formula	symmetry	case	method	remark	result
cesium francium palladium fluoride CsFr₂PdF₅	P4/mbm	-	ML-r²SCAN	-	ion-clamped dielectric constant 2.56
Si₂N₂O(110) (sinoite structure)–Co(0001) interface	-	-	ML-r2SCAN+rVV10 with HSE06 band edges	-	electron Schottky barrier 4.15 eV
KBr(001) (rock salt structure)–CuPd(110) interface	-	-	ML-r2SCAN+rVV10 with HSE06 band edges	-	electron Schottky barrier 2.36 eV
CsPOS₂	Immm	-	ML-r2SCAN, quasi-harmonic to first order	-	r²SCAN orientation-averaged coefficient of linear thermal expansion at 300 K 30.3 ppm/K
Si₀.₆₉Ge₀.₂₄Al₀.₀₇O₁.₉₆₅ glass	-	-	ML-r²SCAN	a learned potential made the glass	zero-frequency dielectric constant 4.32
glassy Cu₁₈Ta₇₂Zr₁₀	-	-	ML-r²SCAN	a learned potential made the glass; the modulus is about 15% above a fully relaxed glass's	tensile modulus 119 GPa
Fe₂BP₇F₂₄	Pm	(021) surface	ML-r2SCAN+rVV10	-	surface energy σ 0.10 J/m^2
Ag₈Ge₄₄Sb₂₁Te₂₇ glass	-	-	ML-r2SCAN+rVV10	a learned potential made the glass	tensile modulus 40.2 GPa
rhodium selenide Rh₂Se₃	Cc	Fe incorporated on the Rh sublattice	ML-r2SCAN+rVV10 with HSE06 band edges	further charges may be stable	acceptor level (0/−) above Ev 0.35 eV
BaSO₄(001) (baryte structure)–TiN(001) interface	-	-	ML-r2SCAN+rVV10 with HSE06 band edges	-	electron Schottky barrier 2.44 eV
Ta₁₅NbPtW₃ intermetallic	P-42m	-	ML-r²SCAN	-	bulk modulus B0 228 GPa
Ba₅Re₃O₁₅Cl	P6₃cm	Cs incorporated on the Ba sublattice, optimal growth conditions for forming the defect	ML-r2SCAN with HSE06 band edges	further charges may be stable	energy of defect formation with the Fermi level at the gap centre 0.97 eV